Neural-network predictions (not first-principles results).

ML-hybrid DFT (HSE06) gives Ba2SrIn2P4 (C2/m) an ε_∞ of 8.6.
ML-DFT (r2SCAN) predicts that the neutral erbium vacancy (V_Er) in erbium rhodium silicide (Er₂RhSi₃) (Fddd) (Er-rich growth conditions) has an E_form of 4.83 eV.
ML-DFT (r2SCAN) predicts that the (001) surface of Zn3Sc2O6 (I4/mmm) (from the bulk band edges) has an IP of 5.71 eV.
ML-DFT (r2SCAN) predicts that the (213̄0) surface of Ta-Pt-Zn compound TaPtZn (P6̄2m) has a work function Φ of 4.47 eV.
ML-r2SCAN+rVV10 gives single-layer tin monosulfide/copper(110) a W_ad (unrelaxed) of 1.42 J m⁻².
ML-hybrid DFT (HSE06) predicts that RbC₄O₄N₃H₂ (P2₁/c) has an ε_∞ of 2.67.
ML-DFT (r2SCAN) predicts that zirconium dioxide(311) surface (Fm3̄m) has a specific surface energy of 1.27 J m⁻².
ML-DFT (r2SCAN) predicts that the (041) surface of LaZn3Al2 (Cmmm) has a work function Φ of 3.79 eV.
ML-r2SCAN with HSE06's shift predicts that amorphous boron silicon strontium oxide (Si/(B+Si+Sr) = 0.35, Sr/(B+Si+Sr) = 0.25) (remark: a learned potential made the glass; this method failed a lab check) has an estimated Tauc-plot optical bandgap of 6.73 eV.
an ML model of the study of adsorption in HSE06+D4 (starting from r2SCAN's structures) gives the (0001) surface of nickel aluminum silicide (Ni₂AlSi₂) (P3̄m1) an O adsorption energy (HSE06+D4) of -0.22 eV.
ML-DFT (r2SCAN) gives Sr₂Ca₂HfTiO₈ (P1̄) an estimated band gap E_g of 3.10 eV.
ML-DFT (r2SCAN) gives Fe₅Sb₂Te₂ (P4₂/m) a ΔE_f of 0.05 eV per atom.
ML-DFT (r2SCAN) gives Cs₈Si₇H₅C₅ (P1̄) an ε_s of 7.9.
ML-r2SCAN with HSE06 band edges predicts that the Cu₃Se₂/gallium nitride (0001̄) interface (remark: this method failed a lab check) has a φ_Bn of 2.27 eV.
ML-DFT (r2SCAN) gives Nd2TiVO6 (P42/mmc) (remark: 4f levels left out) an estimated band gap E_g of 0.17 eV.
ML-r2SCAN+rVV10 with HSE06 band edges predicts that the interface between tantalum(110) and zinc oxide (112̄0) (wurtzite structure) has a φ_Bn of -0.26 eV.
ML-DFT (r2SCAN) gives RbAg(TeO₄)₂ (C2/m) an average LTC at room temperature excluding isotope scattering, from r2SCAN Boltzmann transport calculations of 2.85 W m⁻¹ K⁻¹.
an ML model of a learned potential predicts that a-SiLaScON (19.7 at.% Si, 15.2 at.% La, 3 at.% Sc, 52.8 at.% O and 9.3 at.% N) has a specific mass of 4.41 g/cc.
an ML model of the study of adsorption in HSE06+D4 (starting from r2SCAN's structures) gives the (021) surface of barium bismuth antimonide (Ba₃Bi₂Sb₄) (C2/m) a Cl adsorption energy (HSE06+D4) of -1.49 eV.
ML-RPBE predicts that the (111) surface of LaY3P4 (Cmmm) has a DFT-RPBE adsorption energy E_ads of C of 3.43 eV.
ML-r2SCAN+rVV10 gives single-layer palladium disulfide/tantalum carbide (100) a W_ad (unrelaxed) of 1.19 J m⁻².
ML-r2SCAN+rVV10 predicts that Na₃SbO₃ (P2₁3) has a bulk modulus of 39.8 GPa.
ML-DFT (r2SCAN) predicts that Rb₂HfTi₂Cd₄N₄ (I4₁/amd) has an electron-phonon resistivity at 300 K of 20.9 uOhm cm.
an ML model of a dielectric-dependent hybrid with spin–orbit coupling gives potassium tantalate/silver tantalate, coherently strained to (001)-oriented BiAl₀.₇₅Sc₀.₂₅O₃ (remark: this method failed a lab check) a valence-band edge of KTaO₃ above that of AgTaO₃ of -1.00 eV.
ML-r2SCAN+rVV10 with HSE06 band edges predicts that single-layer palladium diselenide/rhodium(110) (remark: this method failed a lab check) has a φ_Bn of 1.04 eV.
ML-DFT (r2SCAN) predicts that the Cr-Ni-V compound Cr₂₇NiV₅₃ (P6̄m2) has a ΔE_f of 0.02 eV per atom.
ML-DFT (r2SCAN) gives the Ca-Zn-Ga-Pt compound CaZnGa₂Pt (I4/mmm) an electron-phonon resistivity at 300 K of 17.1 uOhm cm.
an ML model of the study of adsorption in HSE06 (starting from r2SCAN's structures) predicts that the (102) surface of GdZnAsO (P4/nmm) has an adsorption energy E_ads of CO calculated with the HSE06 hybrid functional of -0.34 eV.
ML-r2SCAN+rVV10 predicts that amorphous silicon aluminum lanthanum boron oxide (Al/(Si+Al+La+B) = 0.21, La/(Si+Al+La+B) = 0.2, B/(Si+Al+La+B) = 0.16) (remark: a learned potential made the glass) has a gravimetric density of 3.37 g/cc.
ML-r2SCAN+rVV10 gives MgCdRuCl₃F₃ (P2₁) a ΔE_f of -2.09 eV per atom.
ML-HSE06 with spin–orbit coupling predicts that Al₀.₀₆₂₅Ga₀.₉₃₇₅As₀.₄₃₇₅Sb₀.₅₆₂₅/indium arsenide, coherently strained to (110)-oriented GaAs₀.₂₅Sb₀.₇₅ (remark: this method failed a lab check) has a conduction-band edge of InAs above that of Al₀.₀₆₂₅Ga₀.₉₃₇₅As₀.₄₃₇₅Sb₀.₅₆₂₅ of -0.51 eV.
ML-r2SCAN+U predicts that magnesium cobalt hafnium oxide (MgCoHfO₆) (P312) has a conduction-band effective mass of 4.1 m_0.